Estimates from a network trained on simulations for materials that may not exist.

At the ML-PBE0 level, monoclinic Ba$_2$OsO$_6$H (Cm) shows a formation energy of -1.89 eV/atom.
According to ML-r²SCAN with HSE06 band edges, the P vacancy in tetragonal ZnSbP (P4$_1$) (defect formation energy minimized over growth conditions) (remark: further charges may be stable) has a formation energy with Fermi level in mid gap of 1.56 eV.
According to ML-HSE06, triclinic SnMnZn$_2$O$_6$ (P$\bar{1}$) has a predicted band gap of 3.12 eV.
According to ML-r²SCAN+U+rVV10, tetragonal Mn$_7$MgBa$_2$Br$_{12}$Cl$_8$ (I4$_1$/amd) has a hole mass of 5.2 m_e.
At the ML-HSE06 level, orthorhombic TiZnCa$_2$O$_5$ (Pccn) shows a predicted band gap of 3.87 eV.
According to ML-r²SCAN+rVV10 with HSE06 band edges, the tetragonal zinc germanium arsenide (110)/monoclinic arsenic telluride (001) heterojunction has a valence offset (film less substrate) of 0.07 eV.
According to ML-r²SCAN with HSE06 band edges, a F interstitial defect in orthorhombic VZn$_2$N$_3$ (Cmc2$_1$) (defect formation energy minimized over growth conditions) (remark: further charges may be stable) has a formation energy with Fermi level in mid gap of 3.30 eV.
According to ML-r2SCAN, amorphous Nb2O5-doped HfO2 (5.8 mol% Nb2O5) (remark: a learned potential made the glass) has a static dielectric constant of 19.9.
At the ML-DD-RSH-CAM level, a F substitutional on Te in hexagonal Ba$_3$Te$_2$O$_9$ (P6$_3$/mmc) (remark: further charges may be stable) shows a transition level above valence band (+1/0) of 2.34 eV.
At the ML-r2SCAN level, the (1-10) surface of Tl4Sb4TeS7 (P1) shows an ionization energy of 4.91 eV.
At the ML-r²SCAN with HSE06 band edges level, a N substitutional on S in monoclinic Ag$_3$RbS$_2$ (C2/m) (remark: further charges may be stable) shows a transition level above valence band (0/-1) of 0.96 eV.
According to ML-r2SCAN, trigonal CdPa$_4$Eu$_3$O$_{14}$ (P3m1) has a mean linear thermal expansion at 300 K of 9.8 ppm/K.
At the ML-HSE06 level, rhombohedral Rh$_7$Pt$_6$La$_2$CaO$_{24}$ (R$\bar{3}$) shows a predicted band gap of 0.00 eV.
At the ML-r²SCAN+rVV10 level, amorphous C49Al16N15H20 at 3.048 g/cm³ (remark: a learned potential made the glass) shows a formation energy of 0.02 eV/atom.
According to ML-r²SCAN+rVV10, a platinum(110) contact to 1L gallium(II) sulfide has a unrelaxed work of separation of 1.27 J/m².
According to ML-r²SCAN+U, monoclinic Ag$_2$Ca$_4$O$_7$ (P2$_1$/c) has a bulk modulus of 99 GPa.
At the ML-HSEsol level, tetragonal Hg$_2$Zn$_3$Be$_3$Se$_8$ (I$\bar{4}$2m) shows a static dielectric constant of 10.7.
At the ML-r²SCAN with HSE06 band edges level, an O self-interstitial in hexagonal CaO (quicklime) (P6$_3$mc) (remark: further charges may be stable) shows a transition level above valence band (+1/0) of 0.45 eV.
At the ML-r2SCAN level, Ge and Au on each other's sites in ScAuGe (P-62m) (charge: 0) shows an energy to exchange two nearby atoms of 0.98 eV.
At the ML-HSE06 level, monoclinic C$_4$H$_7$N$_5$O$_2$ (P2$_1$/c) shows a predicted band gap of 4.75 eV.
According to ML-r2SCAN, a film of crystalline Pt$_3$Ta on a-Al$_2$O$_3$, with 4.5 O/nm² at the interface (remark: a learned potential made the glass; this method failed a lab check) has an effective work function of 5.50 eV.
At the ML-r2SCAN level, Ge4Si4B9As8N9 (P3m1) shows a formation energy of -0.74 eV/atom.
At the ML model of a dielectric-dependent hybrid+SOC level, the interface of β-(Al$_x$Ga$_{1-x}$)$_2$O$_3$ (x = 0.25) with β-AlIn$_x$Y$_{1-x}$O$_3$ (x = 0.25), (001) orientation, at the in-plane lattice constant of β-AlGaO$_3$ (remark: this method failed a lab check) shows a hole barrier from the first layer into the second of 0.15 eV.
At the ML model of a dielectric-dependent hybrid+SOC level, the interface of calcium stannate with sodium niobate, (001) orientation, at the in-plane lattice constant of LaInO$_3$ (remark: this method failed a lab check) shows an electron barrier from the first layer into the second of -0.58 eV.